Surrogate-model predictions

Si (Fd-3m), B migration by the vacancy mechanism, diamond-cubic, on Si's site, paired with a vacancy of Si, charge -2; surrogate DFT (r2SCAN); migration barrier: 2.16 eV
yttrium trifluoride (Pnma), Ge_i migration, orthorhombic, charge state 0; surrogate DFT (r2SCAN); migration barrier: 0.62 eV
SiC (P63mc), Mn migration by the interstitial mechanism, 4H, charge +2; ML-estimated hybrid DFT (HSE06); migration barrier: 2.83 eV
tungsten diselenide (P6_3/mmc), Sn_i migration, bulk 2H, charge state +1; surrogate DFT (r2SCAN); migration barrier: 1.24 eV
gallium(III) nitride (P6_3mc), V_Ga-mediated P_Ga diffusion, wurtzite, charge state -3; ML-estimated DFT (r2SCAN); migration barrier: 3.02 eV
AlAs (F-43m), P migration by the interstitial mechanism, zinc-blende, charge +1; estimated DFT (r2SCAN); migration barrier: 0.78 eV
AlN (P63mc), Cl migration by the vacancy mechanism, wurtzite, on N's site, paired with a vacancy of N, charge +1; ML-predicted hybrid DFT (HSE06); migration barrier: 5.15 eV
indium(III) phosphide (F-43m), Sc_i migration, zinc-blende, charge state +1; ML-predicted DFT (r2SCAN); migration barrier: 1.16 eV
ZnSe (F-43m), Cr migration by the interstitial mechanism, zinc-blende, charge 0; estimated DFT (r2SCAN); migration barrier: 0.53 eV
cadmium telluride (F-43m), Nb_i migration, zinc-blende, charge state +4; estimated DFT (r2SCAN); migration barrier: 1.51 eV
germania (P3_121), Mo_i migration, α-quartz, charge state +3; ML-estimated DFT (r2SCAN); migration barrier: 1.2 eV
hafnia (P2_1/c), Cu_i migration, monoclinic, charge state -1; estimated DFT (r2SCAN); migration barrier: 1.92 eV
aluminum oxide (R-3c), V_O-mediated Si_O diffusion, corundum, charge state +2; surrogate DFT (r2SCAN); migration barrier: 2.7 eV
Ge (Fd-3m), Cl migration by the interstitial mechanism, diamond-cubic, charge -1; surrogate DFT (r2SCAN); migration barrier: 1.21 eV
In2O3 (Ia-3), Ge migration by the interstitial mechanism, bixbyite, charge 0; surrogate DFT (r2SCAN); migration barrier: 1.09 eV
hafnium orthosilicate (I4_1/amd), V_O-mediated Cl_O diffusion, zircon-type, charge state -1; ML-DFT (r2SCAN); migration barrier: 4.45 eV
tungsten (Im-3m), V_W-mediated P_W diffusion, bcc; estimated DFT (r2SCAN); migration barrier: 1.95 eV
scandia (Ia-3), Hf_i migration, bixbyite, charge state +4; estimated DFT (r2SCAN); migration barrier: 2.27 eV
yttrium oxyfluoride (R-3m), V_Y-mediated Be_Y diffusion, rhombohedral, charge state -4; ML-predicted DFT (r2SCAN); migration barrier: 2.52 eV
zirconium dioxide (P4_2/nmc), Ru_i migration, tetragonal, charge state +2; estimated DFT (r2SCAN); migration barrier: 2.44 eV
zinc telluride (F-43m), Ru_i migration, zinc-blende, charge state +1; estimated DFT (r2SCAN); migration barrier: 0.5 eV
beryllia (P6_3mc), V_Be-mediated La_Be diffusion, wurtzite, charge state -1; ML-DFT (r2SCAN); migration barrier: 2.65 eV
gallium antimonide (F-43m), Re_i migration, zinc-blende, charge state +1; ML-DFT (r2SCAN); migration barrier: 0.93 eV
zinc(II) oxide (P6_3mc), N_i migration, wurtzite, charge state +3; ML-DFT (r2SCAN); migration barrier: 1.23 eV
ordered In0.5Ga0.5As (P-4m2), Sn_i migration, ordered zinc-blende, charge state 0; ML-predicted DFT (r2SCAN); migration barrier: 0.64 eV
MgO (Fm-3m), Pd migration by the interstitial mechanism, rock-salt, charge +1; surrogate DFT (r2SCAN); migration barrier: 0.48 eV
yttrium aluminum garnet (Ia-3d), Ca_i migration, garnet, charge state +2; ML-predicted DFT (r2SCAN); migration barrier: 0.89 eV
yttria (Ia-3), As_i migration, bixbyite, charge state +1; ML-DFT (r2SCAN); migration barrier: 1.06 eV
titanium monocarbide (Fm-3m), V_Ti-mediated Ni_Ti diffusion, rock-salt; ML-DFT (r2SCAN); migration barrier: 4.67 eV
disilicon dinitride oxide (Cmc2_1), C_i migration, orthorhombic, charge state -2; ML-DFT (r2SCAN); migration barrier: 1.26 eV
niobium metal (Im-3m), V_Nb-mediated Zn_Nb diffusion, bcc; surrogate DFT (r2SCAN); migration barrier: 0.97 eV
gallium(III) oxide (C2/m), W_i migration, β-phase, charge state +2; ML-estimated hybrid DFT (HSE06); migration barrier: 1.32 eV